Estimates, from a fitted model

# ML-estimated volume per atom [Å³ per atom]; ML-estimated melting point [K]; ML-estimated thermal conductivity [W/(cm K)]; ML-estimated shear modulus [gigapascals]
ZnSc2S3.43Se0.57 (Fd-3m, No. 227), 20.9 1714 0.028 34
KRb3Ag, 63.3 445 0.14 1.9
Sn2H2SeO5F2, 12.99 823 0.014 22
KLaP4O12, 13.77 1212 0.024 28
LiNbCl6, 23.8 583 0.010 9
Br6Cs2Se, 34.1 899 0.0050 7.1
LuH4Mn5O8, 10.41 1335 0.023 42
Ho2Nd4MnO10, 14.20 2157 0.018 67
Cs3FeC6N6, 21.2 718 0.014 12
YCrAs3, 18.82 1382 0.053 47
Mg2Fe12Co2Ge11, 13.45 1274 0.042 70
CeIr8CuGe4 (I4/mcm), 15.38 1729 0.042 80
CoC3O3, 15.87 829 0.053 14
La2Tb3Si10Os4Rh6, 16.73 2087 0.17 90
MnCoCuO4, 10.13 1370 0.036 54
MgCu2Ge2O7 (P-421m), 11.79 1536 0.043 45